Estimates, from a fitted model

Columns: ML-estimated band gap energy [electron-volts]; ML-estimated volume per atom [Å^3]
In0.2Ga0.8As0.56P0.44 | 1.76 22.5
rubidium niobium palladium bromide (Rb2Nb2PdBr14) | 1.56 31.9
Ba8Cd3RuSe3O22 | 2.24 14.95
LaBTe3 | 1.12 30.1
Cs2SnI4Br1.88F0.12 | 1.42 42.1
Tl0.08Na1.92S | 2.48 23.5
Rb2Sn3Br3F7 | 3.81 22.9
chromium gallium sulfide (CrGaS3) | 1.85 20.1
rubidium mercury bromide (RbHgBr3) | 3.02 34.9
Ba0.604Eu0.387CoMg0.01O2.97 | 1.00 11.97
cesium lead tin iodide (CsPb0.22Sn0.78I3) | 1.28 46.0
cesium rubidium telluride (Cs0.8Rb0.2Te) | 1.52 45.6
cesium lanthanum sulfide (CsLa7S11) | 2.70 25.6
Ga2GeSe | 1.17 23.6
cadmium iron oxide (Cd2FeO4) | 1.27 12.43
Cs2AgBiBr5.8I0.2 | 2.17 36.5
thallium tantalum selenide (Tl3TaSe4) | 1.75 30.4
strontium scandium silver sulfide (SrSc3AgS6) | 1.99 21.3
Yb2PrTl2Ga3S10 | 2.10 23.9
KTa0.96P0.04O3 | 3.54 12.83
In0.2Fe0.8O6SbSr2 | 2.57 12.68
CsCd4N3 | 0.80 18.57
Ge4O3Se | 1.84 18.20
H2Sn(AuO2)2 | 2.35 13.30
Cs4Cu0.95Ag0.05Sb2Cl12 | 1.27 31.3
Cs2Sc2As2Se9 | 1.50 30.0
manganese cobalt tin nitride (Mn0.72Co0.28SnN2) | 1.31 12.37
CsTb9(Cd2Te9)2 | 1.21 34.3
Sm(AgS)3 | 1.77 21.3
Sm2Bi(VO4)3 | 2.74 13.98
BaYCuSe3 | 2.01 25.6
As2S0.15O2.85 | 3.67 16.13